ML estimates for known or invented materials (not calculations).

compound, symmetry, functional, mh* [m_0]
K2Na2LuRh3F16, R-3m, ML-r2SCAN, 14.4
Si2As2H7, P-1, ML-r2SCAN, 1.83
Y4MgHgSe8, Pnma, ML-r²SCAN+rVV10, 1.12
Ge19H15ClTi2O, P-1, ML-r²SCAN+rVV10, 1.48